Estimates for ideal, clean interfaces

Compound  Theory  Remark  Work of separation [J/m²]
interface between Al(001) and Ta2Si(112)  ML-r2SCAN+rVV10  this method has passed no lab check, and failed one on pairs that react  3.2